Surrogate-model predictions

zinc monosulfide (space group F4̄3m), tantalum diffusing interstitially, zinc-blende, q = +2
functional: ML-predicted r²SCAN
migration barrier: 1.19 eV

aluminum(III) oxide (space group R3̄c), manganese diffusing interstitially, corundum, q = +2
functional: ML-estimated r²SCAN
migration barrier: 3.55 eV

aluminium arsenide (space group F4̄3m), palladium diffusing interstitially, zinc-blende, q = +1
functional: ML-predicted r²SCAN
migration barrier: 0.36 eV

carbon (space group Fd3̄m), silicon diffusing interstitially, diamond-cubic, q = +4
functional: estimated r²SCAN
migration barrier: 2.93 eV